* SnRb4GeTe6 (No. 1): ML-HSE06 estimated lowest direct bandgap including spin-orbit interaction 1.61 eV
* film of Y3Si5 on aluminum nitride (10-10): ML-r²SCAN with HSE06 band edges (remark: this method failed a lab check) p-type Schottky barrier height 3.27 eV
* Ga(010) on HfO2(111) (baddeleyite structure): ML-r²SCAN+rVV10 (remark: this method failed a lab check) work of adhesion (lesser of the work of separation and twice the metal surface energy) 0.81 J/m2
* Rb2Te2 (P63/mmc): ML-r²SCAN+rVV10 vibrational contribution to the free energy at 200 K -40.4 meV per atom